Neural-network predictions for known or invented materials (not calculations)

With ML-r2SCAN, we obtain for crystalline OsC on top of a-Al₂O₃ (remark: a learned potential made the glass) a unrelaxed work of separation of 1.28 J/m².
Calculations on Hf₃Mn on top of a-SiO₂ with ML-r2SCAN (remark: a learned potential made the glass) yield a unrelaxed work of separation of 3.05 J/m².